Surrogate-model predictions

formula, functional, remark, work of separation [J/m²]
Cmce gallium(001) covered by R-3m bismuth(0001), ML-r2SCAN+rVV10, -, 0.64
Cmce gallium(100) covered by Fm-3m niobium nitride (100), ML-r2SCAN+rVV10, -, 1.45
P2/c magnesium tungstate (110) covered by P2/c scandium tantalate (110), ML-r2SCAN+rVV10, -, 1.65
Pnma Ir2Si(001) on P-3m1 Ho2O2Se(0001), ML-r2SCAN+rVV10, this method failed a lab check: work of separation, 1.47
R-3c gallium fluoride (0001) covered by R-3c iridium trifluoride (0001), ML-r2SCAN+rVV10, -, 2.89
P-43m copper tantalum selenide (110) covered by F-43m gallium nitride (110), ML-r2SCAN+rVV10, -, 0.9
R-3m RbSmSe₂(10-14) covered by Fm-3m cobalt(110), ML-r2SCAN+rVV10, this method failed a lab check: work of separation, 1.37
I4/mmm Pt2Si(112) on P6/mmm YGa2(10-11), ML-r2SCAN+rVV10, -, 2.77
P2₁ HZO(001) [ferroelectric hafnia (100)] covered by I4/mmm Ba₄As₂O(001), ML-r2SCAN+rVV10, -, 1.01
P6₃/mmc AuSn(0001) covered by I4/mcm copper dialuminide (110), ML-r2SCAN+rVV10, -, 2.56
P6₃mc beryllium oxide (11-20) covered by R-3m strontium orthovanadate (01-12), ML-r2SCAN+rVV10, -, 0.78
P63/mmc Tl(0001) on Fm-3m LiCl(100), ML-r2SCAN+rVV10, this method failed a lab check: work of separation, 0.3
Fm-3m PtIn₂(110) covered by P-31c Ti₆O(0001), ML-r2SCAN+rVV10, -, 3.28
Im-3m Fe(100) on Pbam Bi2Al4O9(001), ML-r2SCAN+rVV10, this method failed a lab check: work of separation, 0.94
Cmcm chromium monoboride (111) covered by Pnma Ir₂Si(001), ML-r2SCAN+rVV10, -, 3.78
I4/mmm NbGa₃(112) covered by P6₃/mmc titanium(10-11), ML-r2SCAN+rVV10, -, 3.74
Fd-3m YNi₂(100) covered by Pbcn ditungsten carbide (111), ML-r2SCAN+rVV10, -, 4.17
P-3m1 Hf₂N₂S(01-11) covered by R-3m Pt₂Te₃(0001), ML-r2SCAN+rVV10, this method failed a lab check: work of separation, 0.35
Pm-3m rubidium auride oxide (110) covered by I4₁/amd hafnium silicate (101), ML-r2SCAN+rVV10, -, 1.11
Fm-3m ScS(100) on Pm-3m MgAu(110), ML-r2SCAN+rVV10, -, 1.03
R-3m B13C2(0001) on Fd-3m YPt2(111), ML-r2SCAN+rVV10, -, 5.08
Fm-3m zirconia(110) covered by C2/m Nb₂Se(001), ML-r2SCAN+rVV10, this method failed a lab check: work of separation, 1.26
R-3m strontium cyanamide (01-12) covered by P2₁3 PdGa(110), ML-r2SCAN+rVV10, this method failed a lab check: work of separation, 0.76
Ibam Ti₆Ge₅(010) covered by Pm-3m VIr₃(110), ML-r2SCAN+rVV10, -, 5.37